Estimates, from a fitted model

# ML-estimated melting temperature T_m [kelvin]; ML-estimated polycrystalline shear modulus [GPa]; ML-estimated characteristic Debye temperature [kelvin]
Li₂.₉As₀.₈Se₀.₁, 1313, 32.1, 463
Mg₄SrIr₃F₂₂, 917, 22.3, 298
Ti₄N₃, 2609, 140, 717
CuIn, 784, 33.1, 253
ZnGe2, 647, 33.2, 297
BrO, 270, 5.8, 139
DyTiF7, 1034, 30.5, 338
EuAsO, 1634, 37.1, 269
KZn3ReS2O13, 997, 20.6, 312
SmCd₉AsP₆, 1226, 30.3, 244